Estimates from a network trained on simulations for possibly hypothetical materials

Q: What does ML-r2SCAN meta-GGA give for a (100)-oriented surface of cubic Fe₂Nb in Fd3̄m, #227?
A: The work function is 4.05 eV.

Task: estimate the ML-r²SCAN+rVV10 result for Pm-3m SrTl(100) on P-3m1 ZrSe2(0001) (remark: this method failed a lab check).
Answer: work of separation 1.41 J/m²

Q: What does ML-r2SCAN meta-GGA give for cubic Sn₁₇Te₁₅ in Pm3̄m, #221 (remark: without LO-TO splitting)?
A: The highest zone-center phonon is 127 cm-1.

Q: What does ML-r2SCAN meta-GGA give for a (101̄2)-oriented surface of hexagonal Ga₃PdSr₂ in P6̄m2, #187?
A: The surface energy is 0.79 J/m2.

Q: What does ML-r²SCAN+rVV10 with HSE06 band edges give for the TiN(100)/single-layer ZrSe₃ junction (remark: this method failed a lab check)?
A: The electron barrier is 0.34 eV.

Q: What does ML-r2SCAN meta-GGA give for a dilute Sr solute in cubic cobalt in Fm3̄m, #225?
A: The heat of solution from its element is 4.65 eV.

Task: estimate the ML-r²SCAN+U result for tetragonal La₂CaSe₄ in I4₁/a, #88.
Answer: bulk modulus 53 GPa

Q: What does ML-r²SCAN+U give for hexagonal Mo₃ZnCaO₈ in P6₃mc, #186?
A: The formation energy is -2.16 eV/atom.

Task: estimate the ML-r2SCAN meta-GGA result for the AlGaAs₂(001)/NiAl interface.
Answer: interface energy 1.35 J/m²

Q: What does ML-HSE06 + SOC give for the InP/Al₀.₇₅Ga₀.₂₅As₀.₂₅Sb₀.₇₅ heterojunction, (001) orientation, at the in-plane lattice constant of InP (remark: this method failed a lab check)?
A: The hole barrier from the first layer into the second is -0.81 eV.

Task: estimate the ML-r2SCAN meta-GGA result for a (011̄2)-oriented surface of trigonal gallium borate in P3₁21, #152.
Answer: ionization potential 7.74 eV

Task: estimate the ML-r2SCAN meta-GGA result for rhombohedral SrAs₂N₄ in R3̄, #148.
Answer: electronic permittivity 4.50

Task: estimate the ML-r²SCAN+rVV10 result for the Co(101̄0)/single-layer HfSe₂ junction.
Answer: unrelaxed work of separation 1.08 J/m²

Q: What does ML-DFT (PBEsol) give for a (0001)-oriented surface of hexagonal WTa₂S₆ in P6₃/mcm, #193?
A: The work function is 6.04 eV.

Task: estimate the ML-r²SCAN+rVV10 with HSE06 band edges result for LaAlO₃(101̄4) (rhombohedral perovskite structure) covered by Sc(0001).
Answer: electron barrier 0.80 eV

Task: estimate the ML-r²SCAN and r²SCAN+rVV10 result for trigonal Cu₂Tl₄TaRb₅Se₁₀ in P3̄, #147.
Answer: electronic permittivity 5.87